Estimated by a model fitted to DFT

Calculations on As on B's site next to Sc on B's site in h-BN (space group P63/mmc) with ML-predicted HSE06 yield a binding energy (positive if they attract) (between neutral defects) of 0.42 eV.
With ML-estimated HSE06, we obtain for S on P's site next to a vacancy of P in zinc-blende GaP (space group F-43m) a binding energy (positive if they attract) (Fermi level at the conduction band's bottom) of 0.77 eV.
Calculations on W_i migration in hafnium orthosilicate (HfSiO4) (space group I4_1/amd) (zircon-type, +4 charge state) with ML-HSE06 yield a migration barrier of 1.12 eV.
Calculations on a F–Zr defect pair (F_O–Zr_Ti) in rutile (titania) with surrogate HSE06 yield a binding energy (positive if they attract) (Fermi level at the host's own trapped hole's level) of -0.09 eV.
Calculations on Fe on Zr's site next to La on Hf's site in HfZrO4 (space group Pc) (an ordered alloy) with estimated HSE06 (remark: shallow levels aren't counted) yield a transition level above valence band (0/-1) of 1.03 eV.
With surrogate r2SCAN, we obtain for Re_i migration in silicon dioxide (SiO2) (space group P3_221) (α-quartz, +2 charge state) a migration barrier of 1.05 eV.
With ML-HSE06, we obtain for As on N's site next to interstitial Fe in wurtzite GaN (space group P63mc) a binding energy (positive if they attract) (Fermi level at mid-gap) of 0.23 eV.
With ML-estimated HSE06, we obtain for a Ta–Li defect pair (Ta_Hf–Li_i) in baddeleyite-type hafnium dioxide a binding energy (positive if they attract) (Ta_Hf(+1) + Li_i(+1) → Ta_Hf–Li_i(+2)) of -0.13 eV.